Estimates, from a fitted model

# ML-estimated lattice part of the thermal conductivity [W/(m K)]; ML-estimated Debye temperature [kelvins]; ML-estimated energy of formation [eV/atom]
C₉H₁₁AlO₂Se₀.₉₈Mo₀.₀₂, 2.51, 260, -0.23
MnSP, 14.9, 480, -0.65
SrBi2 (Cmcm), 1.29, 150, -0.67
GdSbPt, 2.95, 250, -1.27
ZnVFe₂, 15.3, 450, -0.13
KMgPd2Sb2, 1.75, 210, -0.58
RbSnTaO₅, 1.72, 370, -2.51
Ca3As4Pd2, 1.62, 270, -0.96
LaMg₂As₂, 6.2, 330, -1.09
TiRu₂Sn, 8.2, 440, -0.65
Eu5Al2P6, 2.38, 280, -1.29
Ca₀.₉₈Fe₃.₉₂Sb₁₂.₀₈Ni₀.₀₈, 1.57, 290, -0.19
Pb₀.₉₂Sn₀.₀₈S, 1.19, 200, -0.50
RuGe₀.₁₂Bi₂Te₀.₈₈ (Im3̄), 0.76, 160, -0.16
SnTeS, 1.71, 180, -0.34
Ce6Zn23P, 2.76, 270, -0.40